Surrogate-model predictions for possibly hypothetical materials

Within ML-r²SCAN+rVV10, amorphous Ge54Te16Se30 (remark: a learned potential made the glass) is found to have a formation energy of -0.02 eV atom⁻¹.

H in Pt at 700 K was studied in ML-r2SCAN, where its grain boundary segregation free energy equals -0.13 eV.

Within ML-r²SCAN+rVV10 with HSE06 band edges, cubic Pt(111) on a TiO2(101) (P42/mnm) substrate (remark: this method failed a lab check) is found to have an electron barrier height of 1.06 eV.

Within ML-r2SCAN, LaSi2 on AlN(000-1) is found to have an interfacial energy γ of 1.42 J/m².